crystal & symmetry & system & theory & migration barrier [eV] \\
\hline
GeTe & Pnma, no. 62 & diffusion of interstitial germanium, ion charge: 2, path: the easiest & ML-HSE06 on a learned potential's paths & 0.21 \\
LaTiCrB$_6$ & Imm2, no. 44 & chromium vacancy migration, path: the easiest & ML-r²SCAN on a learned potential's paths & 3.76 \\
Ba$_2$RhSn & R3m, no. 160 & diffusion of interstitial rhodium, path: the easiest & ML-r²SCAN on a learned potential's paths & 0.67 \\
MoNi$_2$Pt$_6$ & C2/m, no. 12 & diffusion of interstitial platinum, path: the easiest & ML-r²SCAN on a learned potential's paths & 0.69 \\
LiIn$_4$Te$_{21}$Pd$_8$ & P3, no. 143 & diffusion of interstitial tellurium, path: the easiest & ML-r²SCAN on a learned potential's paths & 0.38 \\
CrAg$_3$ & I4/mmm, no. 139 & silver vacancy migration, path: the easiest & ML-r²SCAN on a learned potential's paths & 0.57 \\
Hf3WN4 & Pm-3m & N migration by the vacancy mechanism, path: the easiest & ML-r²SCAN on a learned potential's paths & 2.23 \\
Cu$_2$HfSeS$_2$ & C2/m, no. 12 & sulfur vacancy migration, ion charge: -2, path: the easiest & ML-HSE06 on a learned potential's paths & 1.37 \\
CsCuTc$_2$O$_8$ & P$\bar{3}$, no. 147 & cesium vacancy migration, ion charge: 3, path: the easiest & ML-r²SCAN on a learned potential's paths & 0.92 \\
Ti$_3$Al & P6$_3$/mmc, no. 194 & diffusion of interstitial titanium, path: the easiest & ML-r²SCAN on a learned potential's paths & 0.49 \\
ZnI2 & P42/mnm & Zn migration by the vacancy mechanism, charge: 2, path: the easiest & ML-HSE06 on a learned potential's paths & 0.72 \\
Ni$_2$HfSi & P6$_3$/mmc, no. 194 & diffusion of interstitial nickel, path: the easiest & ML-r²SCAN on a learned potential's paths & 0.98 \\
SnTh$_2$N$_2$ & I4/mmm, no. 139 & diffusion of interstitial nitrogen, path: the easiest & ML-r²SCAN on a learned potential's paths & 0.56 \\
TlHg5Cl11 & C2/m & Cl migration by the vacancy mechanism, charge: -1, path: the easiest & ML-r²SCAN+rVV10 on a learned potential's paths & 0.74 \\
inverse perovskite Sr$_3$GeO & Pnma, no. 62 & strontium vacancy migration, ion charge: 2, path: the easiest & ML-r²SCAN+rVV10 on a learned potential's paths & 0.54 \\
Y$_2$S$_3$ & R$\bar{3}$c, no. 167 & yttrium vacancy migration, ion charge: 3, path: the easiest & ML-r²SCAN on a learned potential's paths & 1.50 \\
Zr & P6/mmm, no. 191 & zirconium vacancy migration, path: the easiest & ML-r²SCAN on a learned potential's paths & 0.52 \\
LiCoPtS$_4$ & Imma, no. 74 & cobalt vacancy migration, ion charge: 2, path: the easiest & ML-HSE06 on a learned potential's paths & 1.67 \\
Mg$_2$ZrGa & P4/mmm, no. 123 & magnesium vacancy migration, path: the easiest & ML-r²SCAN on a learned potential's paths & 0.57 \\
BaHfWO$_6$ & P$\bar{3}$1c, no. 163 & barium vacancy migration, ion charge: 2, path: the easiest & ML-HSE06 on a learned potential's paths & 1.97 \\
ThGeO$_4$ & I4$_1$/a, no. 88 & germanium vacancy migration, ion charge: 2, path: the easiest & ML-r²SCAN on a learned potential's paths & 2.43 \\
MnCuPt$_4$ & Imm2, no. 44 & platinum vacancy migration, path: the easiest & ML-r²SCAN on a learned potential's paths & 1.44 \\
AgFeO$_2$ & P3$_2$, no. 145 & silver vacancy migration, ion charge: 1, path: the easiest & ML-r²SCAN on a learned potential's paths & 0.30 \\
PrHgSn2 & P4/mmm & Sn migration by the interstitial mechanism, path: the easiest & ML-r²SCAN on a learned potential's paths & 0.17 \\